| Compound | Space group | Case | Theory | Ionization potential (IP) [eV] |
|---|---|---|---|---|
| Mg2TiO4 (magnesium orthotitanate) | Imma, #74 | (110) surface plane | ML-r2SCAN meta-GGA | 6.02 |
| FO4PSn | Pnma, #62 | (001) surface plane | ML-r2SCAN meta-GGA | 8.80 |